# ML estimates

1. a-Si–As–Te–Se (18 at.% Si, 11 at.% As, 20 at.% Te and 51 at.% Se): ML-r2SCAN with HSE06's shift (remark: a learned potential made the glass; this method failed a lab check) estimated optical gap E_opt from Tauc extrapolation 1.39 eV
2. amorphous aluminum silicon boron oxide (Si/(Al+Si+B) = 0.14, B/(Al+Si+B) = 0.07): ML-r2SCAN with HSE06's shift (remark: a learned potential made the glass; this method failed a lab check) estimated optical gap E_opt from Tauc extrapolation 5.87 eV
3. amorphous zirconium tungsten oxide (W/(Zr+W) = 0.12): ML-r2SCAN with HSE06's shift (remark: a learned potential made the glass; this method failed a lab check) estimated optical gap E_opt from Tauc extrapolation 4.34 eV
4. a-Ge–Sb (13 at.% Ge and 87 at.% Sb): ML-r2SCAN with HSE06's shift (remark: a learned potential made the glass; this method failed a lab check) estimated optical gap E_opt from Tauc extrapolation 0.34 eV